{"formula": "stack with a mixed oxide of scandium (75%) and magnesium (25%) between amorphous SiO₂ and amorphous HfO₂", "xc": "ML-r²SCAN", "remark": "a learned potential made the glass; this method failed a lab check; the HfO2 is largely crystalline", "threshold-voltage change (ΔVTH) [V]": -0.19}
{"formula": "stack with a mixed oxide of cerium (75%) and phosphorus (25%) between amorphous SiO₂ and amorphous HfO₂", "xc": "ML-r²SCAN", "remark": "a learned potential made the glass; this method failed a lab check; the HfO2 is largely crystalline", "threshold-voltage change (ΔVTH) [V]": -0.56}
{"formula": "stack with a mixed oxide of polonium (75%) and beryllium (25%) between amorphous SiO₂ and amorphous HfO₂", "xc": "ML-r²SCAN", "remark": "a learned potential made the glass; this method failed a lab check; the HfO2 is largely crystalline", "threshold-voltage change (ΔVTH) [V]": -0.78}
{"formula": "stack with a mixed oxide of silver (75%) and tantalum (25%) between amorphous SiO₂ and amorphous HfO₂", "xc": "ML-r²SCAN", "remark": "a learned potential made the glass; this method failed a lab check; the HfO2 is largely crystalline", "threshold-voltage change (ΔVTH) [V]": -0.86}
{"formula": "stack with a mixed oxide of dysprosium (50%) and lutetium (50%) between amorphous SiO₂ and amorphous HfO₂", "xc": "ML-r²SCAN", "remark": "a learned potential made the glass; this method failed a lab check; the HfO2 is largely crystalline", "threshold-voltage change (ΔVTH) [V]": -0.31}
{"formula": "stack with a mixed oxide of gallium (50%) and thallium (50%) between amorphous SiO₂ and amorphous HfO₂", "xc": "ML-r²SCAN", "remark": "a learned potential made the glass; this method failed a lab check; the HfO2 is largely crystalline", "threshold-voltage change (ΔVTH) [V]": -0.75}
{"formula": "amorphous SiO2/HfO2 with an oxide layer of 75% In and 25% Dy", "xc": "ML-r²SCAN", "remark": "a learned potential made the glass; this method failed a lab check; the HfO2 is largely crystalline", "threshold-voltage change (ΔVTH) [V]": -0.20}
{"formula": "amorphous SiO₂/HfO₂ with a mixed-oxide dipole layer (50% Nd, 50% Sc, 3.6×10¹⁴ cations/cm²)", "xc": "ML-r²SCAN", "remark": "a learned potential made the glass; this method failed a lab check; the HfO2 is largely crystalline", "threshold-voltage change (ΔVTH) [V]": -0.38}
{"formula": "stack with a mixed oxide of gallium (50%) and gadolinium (50%) between amorphous SiO₂ and amorphous HfO₂", "xc": "ML-r²SCAN", "remark": "a learned potential made the glass; this method failed a lab check; the HfO2 is largely crystalline", "threshold-voltage change (ΔVTH) [V]": -0.21}
{"formula": "a-SiO₂/a-HfO₂ interface with NdO_x interlayer (Nd dose 10.9×10¹⁴ cm⁻²)", "xc": "ML-r²SCAN", "remark": "a learned potential made the glass; this method failed a lab check; the HfO2 is largely crystalline", "threshold-voltage change (ΔVTH) [V]": -0.57}
{"formula": "stack with a mixed oxide of germanium (75%) and yttrium (25%) between amorphous SiO₂ and amorphous HfO₂", "xc": "ML-r²SCAN", "remark": "a learned potential made the glass; this method failed a lab check; the HfO2 is largely crystalline", "threshold-voltage change (ΔVTH) [V]": -0.12}
{"formula": "stack with a mixed oxide of thallium (75%) and tantalum (25%) between amorphous SiO₂ and amorphous HfO₂", "xc": "ML-r²SCAN", "remark": "a learned potential made the glass; this method failed a lab check; the HfO2 is largely crystalline", "threshold-voltage change (ΔVTH) [V]": -0.97}
{"formula": "stack with a mixed oxide of protactinium (75%) and tungsten (25%) between amorphous SiO₂ and amorphous HfO₂", "xc": "ML-r²SCAN", "remark": "a learned potential made the glass; this method failed a lab check; the HfO2 is largely crystalline", "threshold-voltage change (ΔVTH) [V]": -0.24}
{"formula": "stack with a mixed oxide of tin (75%) and gadolinium (25%) between amorphous SiO₂ and amorphous HfO₂", "xc": "ML-r²SCAN", "remark": "a learned potential made the glass; this method failed a lab check; the HfO2 is largely crystalline", "threshold-voltage change (ΔVTH) [V]": -0.12}
{"formula": "stack with a mixed oxide of strontium (75%) and mercury (25%) between amorphous SiO₂ and amorphous HfO₂", "xc": "ML-r²SCAN", "remark": "a learned potential made the glass; this method failed a lab check; the HfO2 is largely crystalline", "threshold-voltage change (ΔVTH) [V]": -1.20}
{"formula": "a-SiO₂/a-HfO₂ interface with SrO_x interlayer (Sr dose 3.6×10¹⁴ cm⁻²)", "xc": "ML-r²SCAN", "remark": "a learned potential made the glass; this method failed a lab check; the HfO2 is largely crystalline", "threshold-voltage change (ΔVTH) [V]": -1.15}
{"formula": "stack with a mixed oxide of radium (75%) and neodymium (25%) between amorphous SiO₂ and amorphous HfO₂", "xc": "ML-r²SCAN", "remark": "a learned potential made the glass; this method failed a lab check; the HfO2 is largely crystalline", "threshold-voltage change (ΔVTH) [V]": -1.00}
{"formula": "stack with a mixed oxide of yttrium (50%) and thorium (50%) between amorphous SiO₂ and amorphous HfO₂", "xc": "ML-r²SCAN", "remark": "a learned potential made the glass; this method failed a lab check; the HfO2 is largely crystalline", "threshold-voltage change (ΔVTH) [V]": -0.38}
{"formula": "stack with a mixed oxide of zirconium (75%) and strontium (25%) between amorphous SiO₂ and amorphous HfO₂", "xc": "ML-r²SCAN", "remark": "a learned potential made the glass; this method failed a lab check; the HfO2 is largely crystalline", "threshold-voltage change (ΔVTH) [V]": -0.42}
{"formula": "amorphous SiO2/HfO2 with an oxide layer of 75% Ti and 25% V", "xc": "ML-r²SCAN", "remark": "a learned potential made the glass; this method failed a lab check; the HfO2 is largely crystalline", "threshold-voltage change (ΔVTH) [V]": -0.17}
{"formula": "stack with a mixed oxide of terbium (75%) and sodium (25%) between amorphous SiO₂ and amorphous HfO₂", "xc": "ML-r²SCAN", "remark": "a learned potential made the glass; this method failed a lab check; the HfO2 is largely crystalline", "threshold-voltage change (ΔVTH) [V]": -0.82}
{"formula": "stack with a mixed oxide of vanadium (75%) and strontium (25%) between amorphous SiO₂ and amorphous HfO₂", "xc": "ML-r²SCAN", "remark": "a learned potential made the glass; this method failed a lab check; the HfO2 is largely crystalline", "threshold-voltage change (ΔVTH) [V]": -0.47}
{"formula": "stack with a mixed oxide of lithium (75%) and aluminum (25%) between amorphous SiO₂ and amorphous HfO₂", "xc": "ML-r²SCAN", "remark": "a learned potential made the glass; this method failed a lab check; the HfO2 is largely crystalline", "threshold-voltage change (ΔVTH) [V]": -0.67}
{"formula": "amorphous SiO2/HfO2 with an oxide layer of 50% Li and 50% P", "xc": "ML-r²SCAN", "remark": "a learned potential made the glass; this method failed a lab check; the HfO2 is largely crystalline", "threshold-voltage change (ΔVTH) [V]": -0.74}
{"formula": "stack with a mixed oxide of magnesium (75%) and molybdenum (25%) between amorphous SiO₂ and amorphous HfO₂", "xc": "ML-r²SCAN", "remark": "a learned potential made the glass; this method failed a lab check; the HfO2 is largely crystalline", "threshold-voltage change (ΔVTH) [V]": -0.28}
{"formula": "stack with a mixed oxide of cerium (75%) and yttrium (25%) between amorphous SiO₂ and amorphous HfO₂", "xc": "ML-r²SCAN", "remark": "a learned potential made the glass; this method failed a lab check; the HfO2 is largely crystalline", "threshold-voltage change (ΔVTH) [V]": -0.46}
{"formula": "stack with a mixed oxide of aluminum (75%) and silver (25%) between amorphous SiO₂ and amorphous HfO₂", "xc": "ML-r²SCAN", "remark": "a learned potential made the glass; this method failed a lab check; the HfO2 is largely crystalline", "threshold-voltage change (ΔVTH) [V]": -0.35}
{"formula": "amorphous SiO2/HfO2 with an oxide layer of 75% Ta and 25% Mo", "xc": "ML-r²SCAN", "remark": "a learned potential made the glass; this method failed a lab check; the HfO2 is largely crystalline", "threshold-voltage change (ΔVTH) [V]": -0.29}
{"formula": "stack with a mixed oxide of silver (50%) and thallium (50%) between amorphous SiO₂ and amorphous HfO₂", "xc": "ML-r²SCAN", "remark": "a learned potential made the glass; this method failed a lab check; the HfO2 is largely crystalline", "threshold-voltage change (ΔVTH) [V]": -1.01}
{"formula": "stack with a mixed oxide of actinium (75%) and scandium (25%) between amorphous SiO₂ and amorphous HfO₂", "xc": "ML-r²SCAN", "remark": "a learned potential made the glass; this method failed a lab check; the HfO2 is largely crystalline", "threshold-voltage change (ΔVTH) [V]": -0.52}
{"formula": "stack with a mixed oxide of lead (75%) and carbon (25%) between amorphous SiO₂ and amorphous HfO₂", "xc": "ML-r²SCAN", "remark": "a learned potential made the glass; this method failed a lab check; the HfO2 is largely crystalline", "threshold-voltage change (ΔVTH) [V]": -0.89}
{"formula": "amorphous SiO2/HfO2 with an oxide layer of 75% Ti and 25% Th", "xc": "ML-r²SCAN", "remark": "a learned potential made the glass; this method failed a lab check; the HfO2 is largely crystalline", "threshold-voltage change (ΔVTH) [V]": -0.14}